A fitted model's guesses for possibly hypothetical materials (not calculations):

We ran ML-hybrid DFT (HSE06) on monoclinic AuTeO4 [P21/c] and found that its high-frequency dielectric constant ε_∞ is 5.98.

When ErH2 on GaAs(100) is calculated with ML-DFT (r2SCAN), the interface energy is -0.16 J/m^2.

When monoclinic BaLaCr2O8 [C2] is calculated with ML-r2SCAN+U (remark: without LO-TO splitting), the maximum zone-center phonon frequency (no LO-TO splitting) is 904 cm^-1.

When C10H16N2O8 [P-1] is calculated with ML-r2SCAN+rVV10, the average electron effective mass is 5.9 m_e.

When rhombohedral ZnPbBiSb [R3m] is calculated with ML-r2SCAN+rVV10, the Drude plasma energy ħΩ_p is 1.64 eV.

We ran an ML model of a learned potential on a-SiTaOxNy (Si:Ta = 63:37, O:N = 86:14) and found that its density (d) is 4.19 g/cm³.

We ran ML-DFT (r2SCAN) on cubic Sc4SGe12 [Im-3m] and found that its formation energy is -0.31 eV per atom.

When tetragonal Ba7Ge17Te4Pd14Au [P-42m] is calculated with ML-DFT (PBEsol), the electron-phonon resistivity at 300 K is 49 μΩ cm.

We ran ML-DFT (r2SCAN) on cubic barium aluminum tantalate [Fm-3m] and found that its compression modulus is 177 GPa.

When a Hf3Y gate electrode on a-HfO2 is calculated with ML-DFT (r2SCAN) (remark: a learned potential made the glass; this method failed a lab check), the effective work function is 3.35 eV.

When the Ge_La + La_Ge antisite pair in cubic La3GeN [Pm-3m] (charge: 0) is calculated with ML-DFT (r2SCAN), the defect formation energy E_form of a closely spaced antisite pair is 4.84 eV.

We ran ML-r2SCAN+rVV10 on a-In0.39Ge0.26Hf0.2Sn0.15O1.805 (remark: a learned potential made the glass) and found that its energy of formation is -2.17 eV per atom.

When Zn vacancy migration in orthorhombic CaSc3Zn4N2 [Pmm2] (path: the easiest) is calculated with ML-r2SCAN on a learned potential's paths, the E_mig is 0.50 eV.

We ran ML-r2SCAN+rVV10 with HSE06 band edges on P63/mmc Cd(0001) on Pnma Sr3SiO(100) (remark: this method failed a lab check) and found that its n-type Schottky barrier height is 0.71 eV.

When Ga dissolved in Co (hcp) at 900 K is calculated with ML-DFT (r2SCAN), the free energy of grain boundary segregation is -0.17 eV.

We ran ML-r2SCANh on gurimite (barium orthovanadate) (remark: without LO-TO splitting) and found that its maximum zone-center phonon frequency (no LO-TO splitting) is 896 cm^-1.

When InxGa1−xAs (x = 0.3125)/AlxGa1−xAs (x = 0.8125) (substrate: In0.25Al0.75As(001)) is calculated with ML-HSE06 + SOC (remark: this method failed a lab check), the valence-band edge of In0.3125Ga0.6875As above that of Al0.8125Ga0.1875As is 0.42 eV.

We ran ML-r2SCAN+rVV10 on Ba7CaSn4 [Pnma] and found that its mean κ_lat at 300 K with no phonon–isotope scattering (r2SCAN phonon BTE) is 0.56 W m-1 K-1.

We ran an ML model of a dielectric-dependent hybrid + SOC on BaTiO3/SrHfxSn1−xO3 (x = 0.25) (substrate: SrSnO3(001)) (remark: this method failed a lab check) and found that its conduction-band edge of SrHf0.25Sn0.75O3 above that of BaTiO3 is 1.29 eV.

We ran an ML model of a learned potential on a-Si0.24As0.14Te0.29Se0.33 and found that its density (d) is 3.90 g/cm³.

When Cu3Au(111) on LiF(001) (rock salt structure) is calculated with ML-r2SCAN+rVV10 (remark: this method failed a lab check), the work of separation W_sep is 0.37 J/m^2.

When a Mg3Nb gate electrode on a-HfSiO4 is calculated with ML-DFT (r2SCAN) (remark: a learned potential made the glass), the ideal work of separation with unrelaxed surfaces is 1.34 J/m^2.

When cubic Ni2Pd [Fd-3m] is calculated with ML-DFT (PBEsol), the electron-phonon resistivity at 300 K is 3.66 μΩ cm.

We ran ML-DFT (r2SCAN) on monoclinic K2Be4Ag3Rh2F19 [C2/c] and found that its predicted band gap is 2.09 eV.